{"formula": "(112̄)-oriented Pd₆IrTa₂ surface", "sg": "C2/m", "xc": "ML-r2SCAN", "γ_surf [J/m²]": 1.94}
{"formula": "Mg₄GeSi", "sg": "P4/mmm", "xc": "ML-r2SCAN", "effective hole mass [m_e]": 0.36}
{"formula": "double perovskite WNiBa₂O₆", "case": "neutral vacancy on the O sublattice (V_O), O-rich growth conditions", "xc": "ML-r²SCAN+U", "formation energy E_f [eV]": 5.81}
{"formula": "a-SiO₂/a-HfO₂ heterostructure with a ternary oxide interlayer of 50 cation% Ce and 50 cation% P", "xc": "ML-r2SCAN", "remark": "a learned potential made the glass; this method failed a lab check; the HfO2 is largely crystalline", "threshold-voltage change (ΔVTH) [V]": -0.584}
{"formula": "ThTe₂O₆", "sg": "P2₁/c", "xc": "ML-r2SCAN", "ε_inf": 4.07}
{"formula": "amorphous HfO₂ covered by crystalline Al₃V, interfacial oxygen 2 nm⁻²", "xc": "ML-r2SCAN", "remark": "a learned potential made the glass", "unrelaxed work of separation [J/m²]": 2.30}
{"formula": "Hf6Zr2C", "sg": "R3m", "xc": "ML-r2SCAN", "shear modulus G [GPa]": 59}
{"formula": "R3m BaTiO3(11-20) on F-43m CuCl(110)", "xc": "ML-r²SCAN+rVV10", "remark": "this method failed a lab check", "separation work [J/m²]": 0.95}
{"formula": "Ti₂SrO₅", "sg": "Imma", "xc": "ML-GW (G0W0 from r²SCAN)", "predicted Eg [eV]": 4.07}
{"formula": "Ga₄GeO₈", "sg": "C2/m", "case": "Sb replacing Ge (Sb_Ge)", "xc": "ML-HSE06", "remark": "further charges may be stable", "trap level Et − Ev (+1/0) [eV]": 4.12}
{"formula": "Al₂AgTb", "sg": "Cmcm", "xc": "ML-r2SCAN", "room-temperature resistivity [μΩ·cm]": 24.1}
{"formula": "Y₀.₅Bi₀.₅ScO₃–Sr₀.₅Ca₀.₅Hf₀.₂₅Sn₀.₇₅O₃ heterointerface on SrTiO₃(001)", "xc": "an ML model of a dielectric-dependent hybrid + spin-orbit coupling", "remark": "this method failed a lab check", "band offset CBM(second layer) − CBM(first layer) [eV]": -0.20}